However they are worded, all statements below give machine-learned estimates of the named method's results, not calculations or measurements. Some random noise has been added.

For the 1NN complex of a single O atom replacing Te with an extra N atom between lattice sites in CdTe, ML-predicted HSE06 gives the pair binding strength (energy by which the neutral pair lies below its separate neutral constituents) as 0.84 eV.
The ML-predicted HSE06 value of the pair binding strength (energy by which the neutral pair lies below its separate neutral constituents) for substitutional Ti on the Si site next to an interstitial C atom in 4H-SiC is 0.4 eV.
For the 1NN complex of P substituting for N with one S atom in an interstitial position in wurtzite AlN, the defect-pair binding energy (all species neutral, positive for attraction) at the ML-predicted HSE06 level of theory is about 0.5 eV.
In the case of a defect pair in CdTe with one As atom in place of a host Te atom next to an interstitial Ta atom, the binding energy (separated minus paired, all defects neutral) from ML-predicted HSE06 is 2.4 eV.
For a pair of adjacent defects in La2O3 (P-3m1) comprising Ta substituting for La and the O monovacancy, the complex binding energy (sum of the two neutral formation energies minus that of the neutral pair) expected from ML-predicted HSE06 is 0.24 eV.
Going by ML-predicted HSE06, the neutral-pair binding energy for B at a site normally held by Ce paired with Cl at a site normally held by O at nearest-neighbour distance in fluorite CeO2 should be 2.4 eV.
Question: For SiC (F-43m) with one Na atom in an interstitial position sitting right next to the Sb_C substitutional defect, what is the binding energy (neutral pair relative to its separate neutral parts, positive if bound) in ML-predicted HSE06? Answer: 0.2 eV.
Q: What is the ML-predicted HSE06 pair stabilization energy (energy saved by combining two neutral defects into a neutral complex) for the nearest-neighbour pair of substitutional As on the O site and one B atom in an interstitial position in BeO (P63mc)? A: about 6.3 eV.
With ML-predicted HSE06, the binding energy (energy released when two neutral defects form a neutral pair) for a defect pair in In0.5Ga0.5As, with In and Ga in alternate (001) planes (the real alloy is mostly random) with the Li-on-Ga substitution next to Se substituting for As is 1.52 eV.
